Calculated results with some random noise added

Calculations on a magnesium atom occupying an indium site paired with tin replacing an indium atom in zinc-blende InP with approximate HSE06 yield a binding energy, neutral complex from neutral partners of 1.44 eV.

With approximate HSE06, we obtain for a nearest-neighbor pair of a H_i interstitial and a nitrogen atom occupying an oxygen site in monoclinic ZrO2 in P21/c a 0/-2 charge-state transition energy above the VBM of 4.52 eV.

With approximate HSE06, we obtain for substitutional Si on the Al site next to a vacancy on the La sublattice in rhombohedral LaAlO3 (remark: the host may rearrange around Si_Al–v_La(0)) a binding energy (positive if they attract) (Si_Al(+1) + v_La(-1) → Si_Al–v_La(0)) of 0.29 eV.

With approximate HSE06, we obtain for an empty O lattice site immediately neighbouring an empty O lattice site in β-Ga2O3 (remark: v_O–v_O(+4) has rearranged away from the named sites) a binding energy for v_O(+2) + v_O(+2) → v_O–v_O(+4) of -0.85 eV.

Calculations on the Y_B–V_B complex in charge state -3 in BN in F-43m (zinc-blende) with approximate HSE06 yield a migration barrier (in all three dimensions) of 4.9 eV.

With approximate HSE06, we obtain for F on O's site next to a vacancy of Hf in polar orthorhombic HfO2 (remark: F_O–v_Hf(-5) may not be converged; F_O–v_Hf can rearrange into a lower defect) a transition level above valence band (-3/-5) of 6.56 eV.

Calculations on interstitial Sb diffusion in GeO2 in P3121 (α-quartz, charge +3) with approximate HSE06 yield a rate-limiting migration barrier (along [0 0 1]) of 1.07 eV.

Calculations on Cd on the Zn site paired with a Zn vacancy carrying total charge -2 in ZnS in F-43m (zinc-blende) with approximate r2SCAN yield a kinetic barrier to long-range diffusion (in all three dimensions) of 1.74 eV.

With approximate HSE06, we obtain for N on C's site next to Ti on Si's site in 4H-SiC an energy lowering upon pairing, N_C(+1) + Ti_Si(0) → N_C–Ti_Si(+1) of 0.53 eV.

Calculations on the C_Ge-In_Ge pair in diamond-cubic Ge with approximate HSE06 yield a neutral-state association energy of 0.49 eV.

With approximate HSE06, we obtain for Ga on Zn's site next to a vacancy of O in InGaZnO4 in P2/m (an ordered alloy) a +3/+1 level, VBM-referenced of 1.98 eV.

With approximate HSE06, we obtain for the B_Si-V_O complex in hafnon, HfSiO4 (remark: B_Si–v_O(-4) has rearranged away from the named sites; some electrons of B_Si–v_O(-4) may be the host's own; B_Si–v_O(-4) may not be converged; some electrons of v_O(-3) may be the host's own) a binding energy (positive if they attract) (B_Si(-1) + v_O(-3) → B_Si–v_O(-4)) of -1.47 eV.

With approximate HSE06, we obtain for the Mg_C-Si_C pair in diamond a +1/0 level relative to the VBM of 0.55 eV.

Calculations on substitutional Zn on the Al site next to Li occupying one Al site in wurtzite AlN with approximate HSE06 yield a binding energy of the neutral pair of 0.56 eV.

Calculations on the Te_As-V_In pair in CuAu-I ordered InGaAs2 in P-4m2 (an ordered alloy) with approximate HSE06 (remark: v_In can rearrange into a lower defect) yield a reaction energy gain for Te_As(+1) + v_In(-2) → Te_As–v_In(-1) of 1.86 eV.

Calculations on a complex of substitutional C on the O sublattice and Ca in place of one Al atom in sapphire (Al2O3) with approximate HSE06 (remark: the host may rearrange around C_O–Ca_Al(+3); C_O(+4) may not be converged) yield a complex binding energy, C_O(+4) + Ca_Al(-1) → C_O–Ca_Al(+3) of 2.97 eV.